Neural-network predictions (not calculations).

Q: What does ML-r2SCAN meta-GGA give for HfTiIr4Zn2 (P4/mmm)?
A: The elastic constant (C11) is 401 GPa.

Q: What does ML-r2SCAN meta-GGA give for Ca18Hf2Be26Ir3Pd3 (R3)?
A: The elastic constant (C11) is 88 GPa.